Machine-learning estimates, not calculations

{"formula": "zinc-blende GaAs", "sg": "F-43m", "case": "interstitial Fe next to interstitial H", "xc": "estimated HSE06", "binding energy (positive if they attract) (Fermi level at mid-gap) [eV]": 0.57}
{"formula": "2H-WS2", "case": "Cd on W's site next to Li on W's site", "xc": "surrogate HSE06", "binding energy evaluated at the conduction band's bottom [eV]": -1.52}
{"formula": "rhombohedral LaAlO3", "case": "F_O-Zn_La complex", "xc": "ML-estimated HSE06", "defect-pair binding energy for F_O(+1) + Zn_La(+1) → F_O–Zn_La(+2) [eV]": 0.19}
{"formula": "α-Al2O3", "case": "nearest-neighbor pair of substitutional Si on the Al sublattice and B at an Al site", "xc": "ML-HSE06", "remark": "shallow levels aren't counted", "+1/-1 thermodynamic level (from VBM) [eV]": 6.44}
{"formula": "monoclinic ZrO2", "case": "N_O-V_Zr pair", "xc": "estimated HSE06", "energy gain upon N_O(+4) + v_Zr(0) → N_O–v_Zr(+4) [eV]": 4.48}
{"formula": "monoclinic HfO2", "sg": "P21/c", "case": "boron substituting for hafnium next to a Na_i interstitial", "xc": "estimated HSE06", "binding energy (positive if they attract) (Fermi level at the conduction band's bottom) [eV]": 1.83}
{"formula": "4H-SiC", "sg": "P63mc", "case": "Ca_Si-F_i pair", "xc": "ML-predicted HSE06", "neutral complex dissociation energy [eV]": 2.97}
{"formula": "β-Si3N4", "case": "1NN complex of Sn at a site normally held by Si with substitutional Mn on the Si site", "xc": "ML-predicted HSE06", "remark": "shallow levels aren't counted", "transition level above valence band (-1/-2) [eV]": 3.36}
{"formula": "MgO", "sg": "Fm-3m", "case": "As_Mg-C_Mg pair", "xc": "ML-estimated HSE06", "neutral binding energy [eV]": 2.72}
{"formula": "c-In2O3", "case": "substitutional S on the O sublattice next to a F atom at an interstitial site", "xc": "ML-HSE06", "remark": "shallow levels aren't counted", "transition level below conduction band (+1/-1) [eV]": 0.53}
{"formula": "Si-I", "case": "complex of substitutional Pt on the Si site and an interstitial Ni atom at nearest-neighbour separation", "xc": "estimated HSE06", "remark": "shallow levels aren't counted", "transition level above valence band (+1/0) [eV]": 0.25}
{"formula": "bulk hexagonal BN", "case": "Sc atom occupying a B site next to interstitial H", "xc": "ML-estimated HSE06", "energy lowering upon pairing, Sc_B(0) + H_i(+1) → Sc_B–H_i(+1) [eV]": 1.66}
{"formula": "α-quartz SiO2", "case": "missing O atom next to a Li interstitial", "xc": "ML-estimated HSE06", "binding energy (positive if they attract) (Fermi level at the valence band's top) [eV]": -1.63}
{"formula": "WSe2", "sg": "P63/mmc", "case": "migration of interstitial Hf, bulk 2H, charge +2", "xc": "ML-estimated HSE06", "migration barrier [eV]": 1.78}
{"formula": "molybdenite (MoS2)", "sg": "P63/mmc", "case": "Sb_Mo substitutional defect as a nearest neighbour of interstitial Mo", "xc": "ML-HSE06", "remark": "shallow levels aren't counted", "location of ε(+1/0) above the valence band edge [eV]": 1.3}
{"formula": "TiSi2", "sg": "Fddd", "case": "Fe_Si bound to a nearest-neighbour Si vacancy, C54", "xc": "estimated r2SCAN", "hopping barrier for long-range diffusion [eV]": 1.3}
{"formula": "InGaZnO4", "sg": "P2/m", "case": "Te_int, q = +2, ordered crystalline", "xc": "ML-r2SCAN", "migration barrier [eV]": 1.13}
{"formula": "HfSiO4", "case": "Cd atom at an interstitial site with charge 0, zircon-type", "xc": "ML-predicted r2SCAN", "migration barrier [eV]": 0.27}
{"formula": "sinoite (Si2N2O)", "case": "B on the Si site paired with substitutional Mg on the Si sublattice", "xc": "ML-estimated HSE06", "remark": "shallow levels aren't counted", "transition level above valence band (0/-1) [eV]": 1.45}
{"formula": "cuprite Cu2O", "case": "nearest-neighbor pair of an extra, interstitial sodium atom and a Sn_Cu substitution", "xc": "ML-estimated HSE06", "binding energy (positive if they attract) (Fermi level at mid-gap) [eV]": -0.47}
{"formula": "ZB InP", "case": "S-on-P substitution as a nearest neighbour of Be substituting for In", "xc": "surrogate HSE06", "binding energy (positive if they attract) (Be_In(-1) + S_P(+1) → Be_In–S_P(0)) [eV]": 0.43}
{"formula": "fluorite CaF2", "case": "Hf_Ca-F_i pair", "xc": "estimated HSE06", "remark": "shallow levels aren't counted", "position of the 0/-1 level above the VBM [eV]": 8.49}
{"formula": "wurtzite ZnO", "case": "Zn_O-Mn_i pair", "xc": "ML-predicted HSE06", "remark": "shallow levels aren't counted", "thermodynamic +6/+5 level above the valence band [eV]": 0.27}
{"formula": "zinc-blende GaP", "case": "V_Ga defect paired with Se on the P sublattice at nearest-neighbour distance", "xc": "ML-HSE06", "remark": "shallow levels aren't counted", "energy of the -1/-2 transition below the conduction band bottom [eV]": 1.46}